Estimates for ideal, clean interfaces

{"compound": "cubic LaS(100) grown on cubic YPd3(100)", "method": "estimated r2SCAN+rVV10", "separation work [J/m²]": 2.59}
{"compound": "tetragonal TaP(103) grown on cubic TaN(100)", "method": "estimated r2SCAN+rVV10", "separation work [J/m²]": 2.38}
{"compound": "trigonal PtSe2(0001) grown on cubic NbC(100)", "method": "estimated r2SCAN+rVV10", "separation work [J/m²]": 0.94}
{"compound": "tetragonal PaAs2(001) grown on cubic YH2(110)", "method": "estimated r2SCAN+rVV10", "separation work [J/m²]": 1.39}
{"compound": "orthorhombic BaAg2(011) grown on δ-NbN(100)", "method": "estimated r2SCAN+rVV10", "separation work [J/m²]": 1.09}
{"compound": "Ca(111)/Sr-terminated SrHfO3(010) interface", "method": "estimated r2SCAN+rVV10", "remark": "this method failed a lab check: a work of adhesion's change between two substrates", "ideal work of separation (W_sep) [J/m²]": 1.01}
{"compound": "tetragonal CoPt(101) grown on trigonal Pd3P2S8(0001)", "method": "estimated r2SCAN+rVV10", "remark": "this method failed a lab check: work of separation", "separation work [J/m²]": 1.15}
{"compound": "Ca(111)/Ni2B(101) interface", "method": "estimated r2SCAN+rVV10", "remark": "this method has passed no lab check, and failed one on pairs that react", "ideal work of separation (W_sep) [J/m²]": 2.89}
{"compound": "fcc Au(100) grown on rhombohedral B6P(10-11)", "method": "estimated r2SCAN+rVV10", "remark": "this method failed a lab check: work of separation", "separation work [J/m²]": 2.72}
{"compound": "cubic ScS(100) grown on chalcopyrite AgGaTe2(110)", "method": "estimated r2SCAN+rVV10", "remark": "this method failed a lab check: work of separation", "separation work [J/m²]": 0.7}
{"compound": "trigonal Ta2C(01-11) grown on α-Po(100)", "method": "estimated r2SCAN+rVV10", "separation work [J/m²]": 1.64}
{"compound": "R-3m CuInO2(11-20) on P63/m Ba4Ta2O9(10-10)", "method": "estimated r2SCAN+rVV10", "separation work [J/m²]": 0.76}
{"compound": "γ-Sr2GeSe4(100) grown on perovskite GdGaO3(001)", "method": "estimated r2SCAN+rVV10", "separation work [J/m²]": 0.86}
{"compound": "tetragonal Fe2B(101) grown on orthorhombic Hf3AlN(001)", "method": "estimated r2SCAN+rVV10", "separation work [J/m²]": 3.92}
{"compound": "Cr(110) on YAlO3(100) (orthorhombic perovskite structure)", "method": "estimated r2SCAN+rVV10", "remark": "this method failed a lab check: a work of adhesion's change between two substrates", "ideal work of separation (W_sep) [J/m²]": 2.11}
{"compound": "cubic TiW(111) [bcc (111)] grown on hexagonal Co(10-10)", "method": "estimated r2SCAN+rVV10", "separation work [J/m²]": 4.81}